Fr2 Ge2 Mg3 Se8 in P$\bar{1}$ / ML-r2SCAN+rVV10 / predicted minimum direct band gap 2.19 eV
Cs1 Ge1 Na1 P6 Si5 in P2$_{1}$/m / ML-HSE06 / predicted minimum direct band gap 2.04 eV
Ge1 O4 Pd2 in Fd$\bar{3}$m / ML-r2SCAN+U / predicted minimum direct band gap 1.02 eV
Cl9 Cs1 Zr2 in P2/c / ML-r2SCAN+rVV10 / predicted minimum direct band gap 3.81 eV
Gd1 O4 Pd1 Rb2 in Amm2 / ML-HSE06 / predicted minimum direct band gap 1.65 eV
Mn2 O6 Sb1 Sc1 in P1 / ML-r2SCAN+U / predicted minimum direct band gap 2.21 eV
NaCd2AlS4 in I-42m / ML-HSE06 / predicted minimum direct band gap 3.16 eV
As10 Pa2 Rb8 Sn3 in Cc / ML-r2SCANh / predicted minimum direct band gap 1.71 eV
Al3 B1 Li1 Nd1 S8 in Cm / ML-r2SCAN+rVV10 (remark: 4f levels left out) / predicted minimum direct band gap 2.59 eV
Ba4 Be2 Hg1 O8 Sr1 in P2$_{1}$/c / ML-r2SCAN+rVV10 / predicted minimum direct band gap 3.05 eV
Al1 K2 O3 Rb1 in C2/m / ML-r2SCAN / predicted minimum direct band gap 3.49 eV
Bi1 Rb1 S1 Se1 in I$\bar{4}$2d / ML-r2SCAN / predicted minimum direct band gap 1.58 eV
Cr3Ag8IO12F in C2/c / ML-HSE06 / predicted minimum direct band gap 2.27 eV
B5 Cl1 H7 Mg1 N1 O4 P1 in P2$_{1}$/c / ML-r2SCAN+rVV10 / predicted minimum direct band gap 5.08 eV
Cl2 I2 In2 Sn1 in C2/m / ML-HSE06 / predicted minimum direct band gap 2.06 eV
N4 Na1 Ta1 Tb2 in R$\bar{3}$m / ML-HSE06 (remark: 4f levels left out) / predicted minimum direct band gap 2.28 eV